These calculated values have been blurred a little, so none is exact

Ta at the Hf position next to C at the O position in HfO2 [Pca2_1] was studied in approximate HSE06 (remark: the host may rearrange around C_O–Ta_Hf(+5)), where its (5+/3+) defect level above the top of the valence band equals 2.88 eV.